README: all listed values are machine-learned estimates of what the stated method would give and should not be cited as calculations or measurements. Some random noise has been added.

We report the ML-HSE06 interstitial trapping energy for an extra Zn atom between lattice sites bound to a cluster of three Te substituted next to a vacancy in Ge (Fd-3m) (remark: all defects neutral) as 2.01 eV.
Turning to the Ru-on-Si substitution adjacent to the Si vacancy in Si2N2O, the ML-HSE06 defect-pair binding energy (all species neutral, positive for attraction) amounts to about 4.01 eV.
Next is a single Ru adatom paired with one Ni atom in place of a host W atom at nearest-neighbour distance in monolayer WS2 (remark: all defects neutral), where ML-HSE06 puts the pair binding energy at 3.9 eV.
Question: For the Zn_i defect at the interface that Si(110) forms with Y (remark: an idealized interface), what is the dopant segregation energy (best interface site relative to the semiconductor interior, negative if the interface is preferred) in ML-r2SCAN? Answer: -2.9 eV.
With exchange and correlation described by ML-HSE06, the binding energy (separated minus paired, all defects neutral) for the Ru_Ti substitutional defect adjacent to the Co_i defect in rutile TiO2 is 2.91 eV.
Our ML-r2SCAN estimate of the relaxed separation work for the Ir(001)/RuB2(110) (ruthenium diboride structure) junction incorporating 1.1e15 atoms/cm² of H (remark: not checked against measurements) is 2.51 J/m2.
For a complex of one S atom in an interstitial position and O at an interstitial site at nearest-neighbour separation in diamond, ML-HSE06 gives the defect binding energy (pair and separate parts all uncharged, positive means bound) as 2.90 eV.
The neutral complex binding energy obtained with ML-HSE06 for silicon with the Ru interstitial sitting right next to C at an interstitial site is 1.5 eV.
Question: For an overlayer of Sc(0001) on TiSi-ended Ti5Si3(0001) (Mn5Si3 structure) with 5.6 atoms/nm² of H at the buried interface (remark: not checked against measurements), what is the impurity-modified work of separation in ML-r2SCAN? Answer: 2.7 J/m².
The ML-r2SCAN segregation energy per dopant atom for an extra Zr atom between lattice sites at the Fe/Ge(110) interface (remark: an idealized interface) is -2.5 eV.
Using ML-r2SCAN+rVV10, we find that the interfacial work of separation (both surfaces relaxed, impurity retained by the one that binds it more strongly) for Cu(001) on V2O5(001) (shcherbinaite structure) with N at an areal density of 9.0 nm^-2 where the two meet (remark: this method failed a lab check: a work of adhesion's change between two substrates) is about 0.3 J/m².
ML-r2SCAN+rVV10 film-substrate work of separation (including relaxation, with the impurity remaining on the surface where it is more stable) for the interface between Cu(111) and TiSi-ended Ti5Si3(10-11) (Mn5Si3 structure) containing 1.1e15 atoms/cm² of B (remark: this method has passed no lab check, and failed one on pairs that react): 2.3 J/m2.
At the ML-r2SCAN+rVV10 level, the film-substrate work of separation (including relaxation, with the impurity remaining on the surface where it is more stable) for Sn(100) deposited over an amount of P equivalent to 0.50 ML on C-ended tungsten carbide-type WC(0001) (remark: this method has passed no lab check, and failed one on pairs that react) is about 1.0 J/m2.
The neutral binding energy (referenced to the two isolated neutral defects, positive if pairing is favoured) obtained with ML-HSE06 for bixbyite Y2O3 with Be occupying one Y site sitting right next to the Zr_Y substitutional defect is 4.66 eV.
ML-HSE06 puts the defect-pair binding energy (all species neutral, positive for attraction) for zinc-blende ZnS with Cr occupying one Zn site sitting right next to O on the S sublattice at 1.3 eV.
The ML-r2SCAN data give the segregation energy per dopant atom for P at a site normally held by Si at the Si(110) face beneath a layer of YGe (CrB type) (remark: an idealized interface) as -0.8 eV.
Applied to La(111) deposited over an amount of N equivalent to 1.62 ML on Ti-ended aluminium diboride-type TiB2(0001) (remark: not checked against measurements), ML-r2SCAN gives the relaxed work of separation as 4.09 J/m².
